BiFe₂Nb₂Sb [Pm, #6] was studied in ML-HSE06 hybrid DFT, where its estimated electronic band gap equals 1.13 eV.
Within ML-HSE06 hybrid DFT, Cu2CoPd3(PO4)6 [P1] is found to have an estimated electronic band gap of 1.86 eV.
Within ML-HSE06 hybrid DFT, O₂₀Rb₇Sn₈ [P2₁/m, #11] is found to have an estimated electronic band gap of 1.02 eV.
Within ML-DD-r2SCANH with spin-orbit coupling, Li2B3ON3 [Pm] is found to have an estimated electronic band gap of 5.84 eV.
Within ML-HSE06 hybrid DFT, SbSe₂SiY₄ [P2/m, #10] is found to have an estimated electronic band gap of 0.00 eV.
Within ML-HSE06 hybrid DFT, Ge₇O₂₈SiTl₈ [P1, #1] is found to have an estimated electronic band gap of 1.99 eV.
Within ML-HSE06 hybrid DFT, Ba₃₂Bi₁₅NiO₇₂ [P3, #143] is found to have an estimated electronic band gap of 1.89 eV.
AuCu₂InO₆ [P1̄, #2] was studied in ML-HSE06 hybrid DFT, where its estimated electronic band gap equals 1.85 eV.
Within ML-HSE06 hybrid DFT, V2As2O7 [C2/c] is found to have an estimated electronic band gap of 3.11 eV.
monohydrocalcite (CaCO₃·H₂O) was studied in ML-HSE06 hybrid DFT, where its estimated electronic band gap equals 7.15 eV.
Mg₄NiO₂₃V₈ [P6̄m2, #187] was studied in ML-HSE06 hybrid DFT, where its estimated electronic band gap equals 2.02 eV.
Within ML-HSE06 hybrid DFT, CoGeO₆Rb₂ [R3, #146] is found to have an estimated electronic band gap of 2.52 eV.
Within ML-HSE06 hybrid DFT, GeSe₃Sn [Ibam, #72] is found to have an estimated electronic band gap of 0.51 eV.
Within ML-HSE06 hybrid DFT, CsRbPdF6 [P3m1] is found to have an estimated electronic band gap of 4.58 eV.
Within ML-HSE06 hybrid DFT, AsKLiO₅ [P2₁/c, #14] is found to have an estimated electronic band gap of 3.78 eV.
Within ML-HSE06 hybrid DFT, Cd₂Mg₂Se₃Te [Cm, #8] is found to have an estimated electronic band gap of 2.16 eV.